Surrogate-model predictions

| Compound | Space group | System | Method | Remark | Result |
|---|---|---|---|---|---|
| tetragonal O3SrTi | I4/mcm | complex formed by W on the Sr site and Zn on the Ti site (W_Sr–Zn_Ti) | ML-predicted hybrid DFT (HSE06) | shallow levels aren't counted | (0/-1) thermodynamic transition level above the valence band edge 3.04 eV |
| h-BN | - | complex formed by C on the N site and a Mn interstitial defect (C_N–Mn_i) | ML-hybrid DFT (HSE06) | shallow levels aren't counted | (+1/0) thermodynamic transition level above the valence band edge 3.22 eV |
| GaP | - | interstitial Ta diffusion, 4+ charge state | ML-predicted DFT (r2SCAN) | - | migration barrier 2.1 eV |
| HfO2 | Pca21 | Sr on Hf's site next to interstitial Co | ML-hybrid DFT (HSE06) | shallow levels aren't counted | (+1/0) thermodynamic transition level above the valence band edge 2.06 eV |
| 4H-CSi | P63mc | complex formed by Ag on the Si site and Te on the C site (Ag_Si–Te_C) | ML-hybrid DFT (HSE06) | - | E_bind for (Ag_Si–Te_C)^{0} from Ag_Si^{-2} + Te_C^{+2} (energy cost of separating the pair) 2.69 eV |
| 2H-MoS2 | P63/mmc | complex formed by Ga on the Mo site and Ti on the Mo site (Ga_Mo–Ti_Mo) | estimated hybrid DFT (HSE06) | shallow levels aren't counted | (-1/-2) thermodynamic transition level above the valence band edge 0.51 eV |
| hexagonal GeO2 | - | complex formed by Ga on the O site and a Co interstitial defect (Ga_O–Co_i) | surrogate hybrid DFT (HSE06) | shallow levels aren't counted | (+3/+2) thermodynamic transition level above the valence band edge 1.65 eV |
| N2OSi2 | Cmc21 | complex formed by Sn on the Si site and a vacancy on the O sublattice (Sn_Si–V_O) | ML-estimated hybrid DFT (HSE06) | shallow levels aren't counted | (+2/0) thermodynamic transition level below the conduction band edge 5.64 eV |
| β-Ga2O3 | C2/m | interstitial Re diffusion, 2+ charge state | surrogate hybrid DFT (HSE06) | - | migration barrier 1.28 eV |
| rock-salt NZr | Fm-3m | diffusion of N-site As via N vacancies | ML-predicted DFT (r2SCAN) | - | migration barrier 4.44 eV |
| MgO | - | interstitial Cl diffusion, 1+ charge state | surrogate hybrid DFT (HSE06) | - | migration barrier 1.61 eV |
| Si3N4 | P63/m | Te migration by the interstitial mechanism, β-phase, charge +2 | surrogate hybrid DFT (HSE06) | - | migration barrier 0.27 eV |